Surrogate-model predictions

According to ML-predicted r2SCAN+rVV10, a film of cubic CoGa(110) on β-ThCl4(100) (remark: this method failed a lab check: work of separation) has a work of separation of 0.25 J/m².
At the ML-predicted r2SCAN+rVV10 level, a film of tetragonal Ba3In2O6(001) on cubic SnF3(100) shows a work of separation of 1.34 J/m².
According to ML-predicted r2SCAN+rVV10, a film of bcc V(110) on cubic Si(100) (remark: this method failed a lab check: work of separation) has a work of separation of 3.48 J/m².
According to ML-predicted r2SCAN+rVV10, a film of orthorhombic MoP2(111) on fluorite-type NiSi2(111) has a work of separation of 1.95 J/m².
According to ML-predicted r2SCAN+rVV10, a film of cubic YZn(100) on β-In2S3(001) (remark: this method failed a lab check: work of separation) has a work of separation of 3.03 J/m².
According to ML-predicted r2SCAN+rVV10, a film of cubic RuAl(110) on cubic AlSb(111)A (remark: this method failed a lab check: work of separation) has a work of separation of 2.31 J/m².
At the ML-predicted r2SCAN+rVV10 level, a film of cubic Pd16S7(110) on cubic ZnSe2(110) (remark: this method failed a lab check: work of separation) shows a work of separation of 1.68 J/m².
According to ML-predicted r2SCAN+rVV10, a film of triclinic CaGe2O5(010) on tetragonal SnO(001) has a work of separation of 0.41 J/m².
According to ML-predicted r2SCAN+rVV10, a film of hexagonal NbAu2(10-11) on rock-salt CdO(100) (remark: this method failed a lab check: work of separation) has a work of separation of 2.04 J/m².
According to ML-predicted r2SCAN+rVV10, a film of cubic NiAl(110) on rhombohedral Al4C3(0001) (remark: this method failed a lab check: work of separation) has a work of separation of 1.27 J/m².
According to ML-predicted r2SCAN+rVV10, a film of hexagonal Li3P(0001) on tetragonal HfO2(101) has a work of separation of 0.8 J/m².
At the ML-predicted r2SCAN+rVV10 level, a film of zircon-type TbPO4(110) on cubic BaF2(111) shows a work of separation of 0.7 J/m².
At the ML-predicted r2SCAN+rVV10 level, a film of CsCl-type SmRh(110) on tetragonal Fe2B(101) shows a work of separation of 3.37 J/m².
According to ML-predicted r2SCAN+rVV10, a film of hexagonal CuS(0001) on hexagonal Hf5Si3(0001) has a work of separation of 4.19 J/m².
According to ML-predicted r2SCAN+rVV10, a film of CsCl-type NdHg(111) on cubic SrPd2(111) has a work of separation of 2.39 J/m².
According to ML-predicted r2SCAN+rVV10, the RuAl(110)–WO3(−101) (monoclinic tungsten trioxide structure) interface (remark: this method failed a lab check: a work of adhesion's change between two substrates) has a work of separation of 1.1 J/m².
At the ML-predicted r2SCAN+rVV10 level, a film of orthorhombic Co2Si(100) on cubic CoAl(110) shows a work of separation of 4.12 J/m².
At the ML-predicted r2SCAN+rVV10 level, I4/mcm Ta2B(001) on I4/mmm Sr3Ti2O7(001) (remark: this method failed a lab check: work of separation) shows a work of separation of 1.53 J/m².
According to ML-predicted r2SCAN+rVV10, a film of rhombohedral Ti5Al2C3(0001) on α-Ga(111) has a work of separation of 3.48 J/m².
At the ML-predicted r2SCAN+rVV10 level, Cmc21 Ag5SbS4(010) on P-3m1 Ag2BaS2(0001) shows a work of separation of 0.48 J/m².
At the ML-predicted r2SCAN+rVV10 level, a film of tetragonal Ba2Nb5O9(001) on orthorhombic SrZrO3(010) (remark: this method failed a lab check: work of separation) shows a work of separation of 2.56 J/m².
According to ML-predicted r2SCAN+rVV10, a film of bcc Na(110) on cubic PbTe(110) (remark: this method failed a lab check: work of separation) has a work of separation of 0.71 J/m².
According to ML-predicted r2SCAN+rVV10, the Be(0001)–HfSiO4(101) (zircon structure) interface (remark: this method failed a lab check: a work of adhesion's change between two substrates) has a work of separation of 0.99 J/m².
According to ML-predicted r2SCAN+rVV10, Pm-3m Cu3Au(111) on Fm-3m Cu(100) has a work of separation of 3.12 J/m².
At the ML-predicted r2SCAN+rVV10 level, P63/mmc V2GaC(0001) on I-42d AgAlS2(103) (remark: this method failed a lab check: work of separation) shows a work of separation of 2.84 J/m².
At the ML-predicted r2SCAN+rVV10 level, Zn(0001) on GaPO4(01−12) (berlinite structure) (remark: this method failed a lab check: a work of adhesion's change between two substrates) shows a work of separation of 0.46 J/m².
According to ML-predicted r2SCAN+rVV10, a film of orthorhombic NiGe(101) on rhombohedral RbTmO2(10-14) (remark: this method failed a lab check: work of separation) has a work of separation of 1.48 J/m².
At the ML-predicted r2SCAN+rVV10 level, a film of tetragonal Pd4Se(100) on fcc Cu(111) shows a work of separation of 3.36 J/m².
According to ML-predicted r2SCAN+rVV10, Pm-3m TbHg(110) on R-3m KPrS2(10-14) (remark: this method failed a lab check: work of separation) has a work of separation of 0.98 J/m².
At the ML-predicted r2SCAN+rVV10 level, a film of hexagonal Zr(10-10) on hexagonal PbI2(0001) [4H polytype] (remark: this method failed a lab check: work of separation) shows a work of separation of 1.25 J/m².
At the ML-predicted r2SCAN+rVV10 level, Bi(0001) on Ta2C(0001) (anti-CdI2 structure) (remark: this method has passed no lab check, and failed one on pairs that react) shows a work of separation of 1.96 J/m².
At the ML-predicted r2SCAN+rVV10 level, the Rh(111)–ScPO4(100) (zircon structure) interface (remark: this method failed a lab check: a work of adhesion's change between two substrates) shows a work of separation of 0.8 J/m².